{"formula": "amorphous tantalum hafnium silicon oxide (Hf/(Ta+Hf+Si) = 0.23, Si/(Ta+Hf+Si) = 0.2)", "xc": "ML-r2SCAN meta-GGA", "remark": "a learned potential made the glass", "static dielectric constant ε0": 13.7}
{"formula": "amorphous zirconium aluminum barium oxide (Al/(Zr+Al+Ba) = 0.42, Ba/(Zr+Al+Ba) = 0.15)", "xc": "ML-r2SCAN meta-GGA", "remark": "a learned potential made the glass", "static dielectric constant ε0": 15.0}
{"formula": "amorphous Ge53Mo47 oxynitride with 22% N", "xc": "ML-r2SCAN meta-GGA", "remark": "a learned potential made the glass", "static dielectric constant ε0": 10.8}
{"formula": "amorphous Se-Ge-As (26 at.% Ge and 19 at.% As, balance Se)", "xc": "ML-r2SCAN meta-GGA", "remark": "a learned potential made the glass", "static dielectric constant ε0": 10.8}
{"formula": "amorphous Hf54Zr38Ge8 oxide", "xc": "ML-r2SCAN meta-GGA", "remark": "a learned potential made the glass", "static dielectric constant ε0": 19.9}
{"formula": "amorphous aluminum zirconium titanium boron oxide (Zr/(Al+Zr+Ti+B) = 0.23, Ti/(Al+Zr+Ti+B) = 0.17, B/(Al+Zr+Ti+B) = 0.12)", "xc": "ML-r2SCAN meta-GGA", "remark": "a learned potential made the glass", "static dielectric constant ε0": 13.7}
{"formula": "amorphous AlMgON (36.8 at.% Al, 8.1 at.% Mg, 38.6 at.% O and 16.5 at.% N)", "xc": "ML-r2SCAN meta-GGA", "remark": "a learned potential made the glass", "static dielectric constant ε0": 9.2}
{"formula": "amorphous barium silicon yttrium oxide (Si/(Ba+Si+Y) = 0.29, Y/(Ba+Si+Y) = 0.12)", "xc": "ML-r2SCAN meta-GGA", "remark": "a learned potential made the glass", "static dielectric constant ε0": 13.8}
{"formula": "amorphous boron silicon tantalum oxide (Si/(B+Si+Ta) = 0.26, Ta/(B+Si+Ta) = 0.06)", "xc": "ML-r2SCAN meta-GGA", "remark": "a learned potential made the glass", "static dielectric constant ε0": 4.06}
{"formula": "a-(SiO2)0.894(B2O3)0.064(TiO2)0.043", "xc": "ML-r2SCAN meta-GGA", "remark": "a learned potential made the glass", "static dielectric constant ε0": 3.83}
{"formula": "amorphous tungsten tantalum titanium oxide (Ta/(W+Ta+Ti) = 0.41, Ti/(W+Ta+Ti) = 0.11)", "xc": "ML-r2SCAN meta-GGA", "remark": "a learned potential made the glass", "static dielectric constant ε0": 15.1}
{"formula": "amorphous Zr39Si37Te24", "xc": "ML-r2SCAN meta-GGA", "remark": "a learned potential made the glass", "static dielectric constant ε0": 19.1}